The following values are all machine-learning estimates of the named functional's results, rather than calculations or measurements. Some random noise has been added.

The surrogate r2SCAN+rVV10 data give the work of separation (relaxed, with the impurity staying on whichever surface gives the lower energy) for a layer of Cr(110) on a substrate of VC(001) (rock salt structure) with Cl at a dose of 1.3e15 cm^-2 sandwiched between them (remark: this method has passed no lab check, and failed one on pairs that react) as 0.74 J/m2.
In this work, the neutral-pair binding energy for interstitial Mn paired with substitutional As on the N site at nearest-neighbour distance in wurtzite AlN at the surrogate HSE06 level is 1.71 eV.
The surrogate r2SCAN dopant segregation energy for an interstitial Mo atom located at the Ge(110)/LaSi boundary (remark: an idealized interface) is about -2.9 eV.
Our surrogate r2SCAN+rVV10 estimate of the relaxed separation work for In(101) on ZnO(11-20) (wurtzite structure) with H at a coverage of 0.58 ML between them (remark: this method failed a lab check: a work of adhesion's change between two substrates) is 0.8 J/m2.
Entry for Al on the Si sublattice placed at the NiB (relaxed from COD 9008947)-on-Si(110) interface (remark: an idealized interface): surrogate r2SCAN segregation energy = -1.6 eV.
Using surrogate r2SCAN, we find that the dopant segregation energy (best interface site relative to the semiconductor interior, negative if the interface is preferred) for Te substituting for Si at the TaMoN/Si(001) interface (remark: an idealized interface) is -2.3 eV.
The surrogate HSE06 prediction for the total binding energy (neutral cluster relative to all its separate neutral parts, positive if bound) of a vacancy with four B on neighbouring lattice sites in Ge is 0.4 eV.
When the first-neighbour pair formed by a single Pd interstitial and an interstitial B atom in ZnSe (F-43m) is treated with surrogate HSE06, the pair binding energy (energy of the isolated neutral defects minus that of the neutral pair) is about 2.24 eV.
With the surrogate r2SCAN functional, the dopant segregation energy for one Mn atom in an interstitial position placed at the Nb3Ge (A15)-on-Si(111) interface (remark: an idealized interface) works out to about -2.8 eV.
We consider the Mn interstitial at the boundary between Si(111) and a film of Pt (remark: an idealized interface), for which the surrogate r2SCAN segregation energy (final minus initial energy as the dopant leaves the semiconductor interior for the best interface site) is -1.8 eV.
For the best-site segregation energy of the Sb-on-Ge substitution at the Zr/Ge(111) interface (remark: an idealized interface), surrogate r2SCAN yields about -1.0 eV.
This section concerns a complex of one vacancy and one Si and two In on adjoining lattice sites in Ge (remark: all defects neutral), whose total binding energy in surrogate HSE06 is 2.1 eV.
For Se on a host lattice site at the buried interface of Cr-covered SiGe(110) (remark: an idealized interface), surrogate r2SCAN gives the segregation energy per dopant atom as about -1.75 eV.
